A fitted model's guesses for possibly hypothetical materials (not first-principles results).

With ML-r²SCAN+rVV10, we obtain for MgSeS2 in #113 an elastic stiffness C44 of 22 GPa. Calculations on HfIrSiTe6 in Pmn21 with ML-r²SCAN+rVV10 yield an elastic stiffness C44 of 14 GPa.